| Formula | Functional | Remark | Electron barrier [eV] |
|---|---|---|---|
| AlAs (110)/Pt$_{3}$Sn interface | ML-r2SCAN with HSE06 band edges | this method failed a lab check | 0.90 |